Surrogate-model predictions

When tetragonal tin(100) deposited on tetragonal Mg2NF(101) is calculated with surrogate r2SCAN+rVV10 (remark: this method failed a lab check: work of separation), the work per unit area to separate the interface into two free surfaces is 0.68 J/m^2.
When P4/mmm TaRu(101) on Fd-3m ZrW2(110) is calculated with surrogate r2SCAN+rVV10, the work per unit area to separate the interface into two free surfaces is 5.15 J/m^2.
We ran surrogate r2SCAN+rVV10 on cubic YAg(100) deposited on tetragonal hafnium oxide (100) (remark: this method failed a lab check: work of separation) and found that its work per unit area to separate the interface into two free surfaces is 2.43 J/m^2.
When cubic Nb3Au(100) deposited on cubic VRh3(110) is calculated with surrogate r2SCAN+rVV10, the work per unit area to separate the interface into two free surfaces is 5.26 J/m^2.
When cubic nickel disilicide (111) deposited on monoclinic magnesium metagermanate (11-1) is calculated with surrogate r2SCAN+rVV10 (remark: this method failed a lab check: work of separation), the work per unit area to separate the interface into two free surfaces is 1.43 J/m^2.
When tetragonal Mn2Au(001) deposited on orthorhombic ruthenium diboride (110) is calculated with surrogate r2SCAN+rVV10, the work per unit area to separate the interface into two free surfaces is 3.73 J/m^2.
When cubic ScNi2(100) deposited on cubic lead telluride (100) is calculated with surrogate r2SCAN+rVV10 (remark: this method failed a lab check: work of separation), the work per unit area to separate the interface into two free surfaces is 1.97 J/m^2.
We ran surrogate r2SCAN+rVV10 on Cmcm Nb2B3(010) on Fm-3m Cu(110) and found that its work per unit area to separate the interface into two free surfaces is 3.57 J/m^2.
We ran surrogate r2SCAN+rVV10 on tetragonal V3B2(201) deposited on hexagonal LaCu2(10-11) and found that its work per unit area to separate the interface into two free surfaces is 3.19 J/m^2.
We ran surrogate r2SCAN+rVV10 on cubic actinium dihydride (111) deposited on tetragonal PdHg(110) and found that its work per unit area to separate the interface into two free surfaces is 1.98 J/m^2.
When cubic copper tantalum sulfide (110) deposited on cubic zinc sulfide (110) is calculated with surrogate r2SCAN+rVV10, the work per unit area to separate the interface into two free surfaces is 0.81 J/m^2.
We ran surrogate r2SCAN+rVV10 on hexagonal LaZn5(0001) deposited on cubic TiIr3(111) and found that its work per unit area to separate the interface into two free surfaces is 4.14 J/m^2.